# Surrogate-model predictions for real and hypothetical materials

Calculations on MgPt14Au (No. 38) with ML-r²SCAN yield a predicted electronic band gap of 0.00 eV.